Compound & Space group & Theory & μ_0M [T] \\
\hline
Na2FeOsO6 & C2/m & ML-r2SCAN+U & 0.412 \\
orthorhombic RbCr5Te8 & No. 17 & ML-r²SCAN & 0.443 \\
hexagonal RhMn2GeC2 & No. 194 & ML-PBEsol & 0.010 \\
tetragonal MnCo7O8 & No. 119 & ML-r²SCAN & 0.057 \\